Calculated results with some random noise added

We ran approximate r2SCAN on Ag_Cu–V_Cu pair in Cu (space group Fm-3m) (fcc) and found that its activation energy for migration (in all three dimensions) is 0.67 eV.

We ran approximate HSE06 on a single Ta atom replacing Zr immediately neighbouring an interstitial O atom in monoclinic ZrO2 (space group P21/c) (remark: Ta_Zr–O_i(-2) is lower with its parts further apart) and found that its Fermi-level-dependent binding energy at the conduction band's bottom is 0.38 eV.